Approximate values: calculated results with some random noise added.

Entry for the V_Ga–H_i pair in zinc-blende GaAs (No. 216) (remark: v_Ga–H_i can rearrange into a lower defect): approximate hybrid DFT (HSE06) transition level below conduction band (-1/-2) = 1.0 eV.
The entry for the Sr_Hf–W_Hf pair in ordered Hf0.5Zr0.5O2 (No. 7, ordered alloy structure) records the approximate hybrid DFT (HSE06) transition level below conduction band (0/-1) as about 2.60 eV.
For the F_O–O_i pair in alpha-Al2O3 (remark: the host may rearrange around F_O–O_i(+2); the host may rearrange around F_O–O_i(+1)), the transition level below conduction band (+2/+1) expected from approximate hybrid DFT (HSE06) is 6.82 eV.
Here the transition level below conduction band (+1/0) for the N_O–V_O pair in cubic Y2O3 (No. 206) is given by approximate hybrid DFT (HSE06) as 1.93 eV.
Question: For Nb on Hf's site next to interstitial O in monoclinic HfO2 (P21/c), what is the transition level below conduction band (-1/-2) in approximate hybrid DFT (HSE06)? Answer: about 1.56 eV.
For the transition level below conduction band (+2/+1) for the C_Si–Cu_i pair in alpha-quartz SiO2 (remark: C_Si–Cu_i can rearrange into a lower defect), the approximate hybrid DFT (HSE06) value is about 5.8 eV.
When F on S's site next to Se on S's site in 2H-MoS2 (P63/mmc) (remark: F_S–Se_S(0) has its parts in two layers; F_S–Se_S(-1) has its parts in two layers) is treated with approximate hybrid DFT (HSE06), the transition level below conduction band (0/-1) is about -0.33 eV.
